# A fitted model's guesses for real and hypothetical materials (not simulated directly)

ML-r2SCAN+rVV10 gives the (011) face of Ba3GeS5 (Pnma) (from the bulk band edges) an ionization potential of 4.37 eV.